Machine-learning estimates, not calculations

Formula	Space group	Case	Theory	Migration barrier [eV]
GeO2	P3121, #152	Cr_{i} migration, α-quartz, +1 charge state	ML-estimated r2SCAN	0.32
ZrO2	P42/nmc, #137	I_{i} migration, tetragonal, -1 charge state	ML-r2SCAN	1.15
SiC	F-43m, #216	Ru_{i} migration, 3C, neutral	ML-estimated HSE06	2.32
CdTe	F-43m	Ti migration by the vacancy mechanism, zinc-blende, on Cd's site, paired with a vacancy of Cd, charge -3	ML-predicted r2SCAN	1.34
GaP	F-43m, #216	Co_{i} migration, zinc-blende, +2 charge state	estimated r2SCAN	0.71
AlAs	F-43m	Co migration by the interstitial mechanism, zinc-blende, charge 0	ML-estimated r2SCAN	0.45
SrTiO3	I4/mcm, #140	P_{i} migration, tetragonal, -1 charge state	surrogate r2SCAN	1.22
ZnTe	F-43m, #216	Zn-vacancy-assisted migration of Zn-site Hf, zinc-blende, neutral	ML-predicted HSE06	1.45